| Formula | Symmetry | System | Theory | Remark | Result |
|---|---|---|---|---|---|
| MgZrO3 | R-3 | interstitial H, in the growth that favours it most | ML-r2SCAN with HSE06 band edges | further charges may be stable | formation energy for E_F in the middle of the band gap 0.86 eV |
| TiS₂/1L-BiOBr | - | - | ML-r2SCAN+rVV10 with HSE06 band edges | this method failed a lab check | n-type barrier height 1.07 eV |
| CaZr2Al3Zn2Pd2 | P-1 | (02-1) surface | ML-RPBE | - | H adsorption energy (RPBE) -0.61 eV |
| BaTiF₆(10-10)/MnIr(110) junction | - | - | ML-r2SCAN+rVV10 | this method failed a lab check | interface separation energy 0.73 J m⁻² |